ML-GW (G0W0@HSE06) gives Ir(OH)₃ (P2₁2₁2₁) a predicted band gap of 4.3 eV.
ML-DFT-HSE06 predicts that ErRu₃O₉ (P-3m1) (remark: 4f levels left out) has a predicted band gap of 1.8 eV.
an ML model of an optimally tuned hybrid with spin-orbit coupling predicts that Ge(OH)Cl (P-1) has a predicted band gap of 5.5 eV.
ML-DFT-HSE06 predicts that La₄Cu₄O₄SeS₃ (P4mm) has a predicted band gap of 2.7 eV.
ML-DFT-HSE06 predicts that BaLa₂Ge₂S₈ (Cc) has a predicted band gap of 3.4 eV.
ML-DFT-HSE06 gives Sr2InAlS5 (P21/m) a predicted band gap of 3.0 eV.
ML-HSEsol gives CaLi₁₆In₁₅Se₁₆S₁₅At (P1) a predicted band gap of 2.7 eV.
ML-evGW0 predicts that LiCa₂NpN₄ (I4/mmm) has a predicted band gap of 1.5 eV.